Surrogate-model predictions

ML-estimated r²SCAN+rVV10 run on P6322 Ni3N(11-21) on R-3 CaMgC2O6(21-34) (remark: this method failed a lab check: work of separation) finished: separation work = 0.87 J m-2
ML-estimated r²SCAN+rVV10 run on CuAlS₂ (110)/Lu₂O₃ (110) interface finished: separation work = 1.82 J m-2
ML-estimated r²SCAN+rVV10 run on P41212 SiO2(001) on P-3m1 MgI2(0001) finished: separation work = 0.22 J m-2
ML-estimated r²SCAN+rVV10 run on Ni₃Sn₄ (001)/PtTe₂ (0001) interface finished: separation work = 0.96 J m-2
ML-estimated r²SCAN+rVV10 run on Tc (10-10)/ScAl₃ (110) interface finished: separation work = 3.53 J m-2
ML-estimated r²SCAN+rVV10 run on Nb₃B₂ (100)/Zr₂Ni (101) interface finished: separation work = 4.34 J m-2
ML-estimated r²SCAN+rVV10 run on ZrB₂ (10-11)/CaAg (111) interface finished: separation work = 1.9 J m-2
ML-estimated r²SCAN+rVV10 run on ZrGe₂ (010)/Cu₂ZnSnS₄ (001) interface (remark: this method failed a lab check: work of separation) finished: separation work = 2.14 J m-2
ML-estimated r²SCAN+rVV10 run on KCl (110)/RbHoO₂ (10-14) interface finished: separation work = 0.38 J m-2
ML-estimated r²SCAN+rVV10 run on Ni₃B (010)/Pt₂B (0001) interface finished: separation work = 4.42 J m-2
ML-estimated r²SCAN+rVV10 run on Cu₃Ge (100)/Ta₃B₂ (111) interface finished: separation work = 4.01 J m-2
ML-estimated r²SCAN+rVV10 run on TmTl (111)/LuIr₂ (111) interface finished: separation work = 3.97 J m-2
ML-estimated r²SCAN+rVV10 run on TaSi₂ (0001)/Ca (100) interface finished: separation work = 2.04 J m-2
ML-estimated r²SCAN+rVV10 run on Mo₅Si₃ (100)/ZnF₂ (100) interface (remark: this method failed a lab check: work of separation) finished: separation work = 1.11 J m-2
ML-estimated r²SCAN+rVV10 run on MnPd (001)/CdCl₂ (0001) interface (remark: this method failed a lab check: work of separation) finished: separation work = 0.75 J m-2
ML-estimated r²SCAN+rVV10 run on PrBr₃ (10-10)/MoSe₂ (0001) interface finished: separation work = 0.19 J m-2
ML-estimated r²SCAN+rVV10 run on V₃Sn (100)/In₂O₃ (110) interface (remark: this method failed a lab check: work of separation) finished: separation work = 3.29 J m-2
ML-estimated r²SCAN+rVV10 run on YPd₃ (100)/CsPbCl₃ (100) interface (remark: this method failed a lab check: work of separation) finished: separation work = 1.45 J m-2
ML-estimated r²SCAN+rVV10 run on P41212 SiO2(101) on Fd-3m C(111) finished: separation work = 2.45 J m-2
ML-estimated r²SCAN+rVV10 run on Pm-3m LaMg(100) on Fm-3m MgO(100) (remark: this method failed a lab check: work of separation) finished: separation work = 0.44 J m-2
ML-estimated r²SCAN+rVV10 run on NiAl(110) on HfO2(−111) (baddeleyite structure) (remark: this method failed a lab check: a work of adhesion's change between two substrates) finished: ideal work of separation (W_sep) = 1.03 J m-2
ML-estimated r²SCAN+rVV10 run on RhF₃ (10-14)/NaH (100) interface finished: separation work = 3.07 J m-2
ML-estimated r²SCAN+rVV10 run on Cmcm Hf3AlN(001) on Pnnm CuSe2(010) finished: separation work = 3.04 J m-2
ML-estimated r²SCAN+rVV10 run on NbGa₃ (001)/Mo₂N (001) interface finished: separation work = 3.22 J m-2
ML-estimated r²SCAN+rVV10 run on Al (100)/AlB₂ (10-11) interface finished: separation work = 2.06 J m-2
ML-estimated r²SCAN+rVV10 run on CeO₂ (110)/Gd₂O₃ (110) interface finished: separation work = 2.45 J m-2
ML-estimated r²SCAN+rVV10 run on Rh (110)/AgScSe₂ (0001) interface (remark: this method failed a lab check: work of separation) finished: separation work = 1.96 J m-2
ML-estimated r²SCAN+rVV10 run on Pa (110)/LiGa (110) interface finished: separation work = 2.68 J m-2
ML-estimated r²SCAN+rVV10 run on V₃B₄ (001)/Ti₃InN (100) interface finished: separation work = 6.62 J m-2
ML-estimated r²SCAN+rVV10 run on Ti₅Al₂C₃ (0001)/GdGaO₃ (110) interface (remark: this method failed a lab check: work of separation) finished: separation work = 3.27 J m-2
ML-estimated r²SCAN+rVV10 run on NbTe₄ (110)/Au (110) interface finished: separation work = 0.97 J m-2
ML-estimated r²SCAN+rVV10 run on Ti₅Se₄ (110)/TaS₂ (0001) interface finished: separation work = 1.15 J m-2